Formula; Symmetry; Case; Functional; Remark; Result
YSc3O6; No. 206; N_O; an ML model of the study of a defect (r2SCAN, against HSE06's band edges); further charges may be stable; defect's formation energy in mid-gap, under the growth that favours it 1.78 eV
PbZnF4; I41/a; Zn on Pb's site, in the growth that favours it most; ML-r2SCAN with HSE06 band edges; further charges may be stable; formation energy with Fermi level in mid gap 1.10 eV
P63/mmc BaAgP(11-20) with a Fm-3m tantalum carbide (100) overlayer, fit 2; -; -; ML-r2SCAN+rVV10; this method failed a lab check; work of separation 1.12 J/m²
non-crystalline TeO2-WO3-SrO (molar ratio 81:15:4); -; -; ML-r2SCAN with HSE06's shift; "a learned potential made the glass; this method failed a lab check"; predicted Tauc gap 3.55 eV
monolayer BiOBr on PdTe2; -; -; ML-r2SCAN+rVV10; -; unrelaxed work of separation 0.22 J/m²
DyBa3; Pm-3m; -; ML-GGA-PBEsol; -; resistivity at 300 K 72 μΩ cm
ScMoSbO6; No. 15; -; ML-DD-RSH-CAM with spin-orbit coupling; -; predicted band gap 2.71 eV
Co2P3; C2/m; -; ML-r2SCAN meta-GGA; -; predicted band gap 0.00 eV
Ti4Ir2O; No. 227; -; ML-r2SCAN meta-GGA; -; formation energy -1.41 eV per atom
Ti solute in Pd at 800 K; -; -; ML-r2SCAN meta-GGA; -; free energy of segregation to grain boundaries -0.01 eV
VO(NO3)2; No. 130; -; ML-HSE06 hybrid DFT; -; predicted band gap 3.29 eV
IrPS; No. 198; v_P; ML-HSE06 hybrid DFT; further charges may be stable; transition level above valence band (+1/0) 1.12 eV
C6H6BClO2; No. 14; -; ML-r2SCAN meta-GGA; without LO-TO splitting; highest zone-center phonon frequency 3266 cm⁻¹
Rb2CuVO4(010); No. 11; from the bulk band edges; ML-HSE06 hybrid DFT; -; ionization potential 4.90 eV
Ca10NiCr9O38(O2); No. 5; -; ML-r2SCAN+U; -; mean electron effective mass 26.0 electron masses
C26H30N4S4; No. 2; -; ML-r2SCAN+rVV10; -; predicted band gap 2.08 eV
Zr2Al14ZnRu; No. 8; -; ML-r2SCAN meta-GGA; -; formation energy -0.31 eV per atom
non-crystalline Te50Sb29Ga21; -; -; ML-r2SCAN+rVV10; a learned potential made the glass; density 5.65 g/cm³
NaPd3Hg5; Amm2; -; ML-r2SCAN meta-GGA; -; predicted band gap 0.00 eV
non-crystalline Ge0.7Ta0.21Al0.09O1.68N0.25; -; -; an ML model of a learned potential; -; density 4.37 g/cm³
SnGeO3; No. 88; v_O^×, at the O-rich extreme; ML-r2SCAN meta-GGA; -; formation energy 3.52 eV
Ba3W2O9; No. 167; Li_i, at the defect's most favorable μ limit; ML-r2SCAN with HSE06 band edges; further charges may be stable; formation energy with Fermi level in mid gap 0.06 eV
Y2MgGeO6; No. 148; interstitial Mg (Mg_i) diffusion, ion charge: 2, path: the easiest; ML-HSE06 on a learned potential's paths; -; migration barrier 0.57 eV
LaPrCr2O6; Pmc21; -; ML-HSE06 hybrid DFT; 4f levels left out; predicted band gap 4.31 eV